As a reference point, K2MgGa2O5 has an ML-estimated bandgap of 4.35 eV.